Calculated results with some random noise added

baddeleyite-type HfO2, N_O-Cu_i pair / approximate HSE06 / thermodynamic charge transition level (+2/+1) from the valence band 1.59 eV
theta-Al2O3 in C2/m, Mg on Al's site next to Mg on Al's site / approximate HSE06 / -1/-2 level, VBM-referenced 1.5 eV
m-ZrO2, Nb on Zr's site next to interstitial F / approximate HSE06 (remark: Nb_Zr–F_i(+2) can rearrange into a lower defect; Nb_Zr–F_i(+2) is lower with its parts further apart; Nb_Zr–F_i can rearrange into a lower defect; the host may rearrange around Nb_Zr–F_i(+2)) / transition level above valence band (+2/+1) 0.41 eV